# Predictions of a model fitted to DFT for materials that may not exist

compound	symmetry	method	result
Dy3Rh7Si4	C2/m	ML-r²SCAN	plasma frequency 2.71 eV
Co3PdGe2	Pmc2_1	ML-r²SCAN	plasma frequency 2.28 eV
Si16H17AlBrNS	P-1	ML-r2SCAN+rVV10	mh* 3.14 m_e
SrCa3H4F12	P-3m1	ML-r²SCAN	CBM effective mass 0.62 m_e